Compound; Symmetry; Theory; Predicted band gap [eV]
copper tantalum telluride (Cu3TaTe4); I-4c2, #120; ML-HSE06 hybrid DFT; 1.6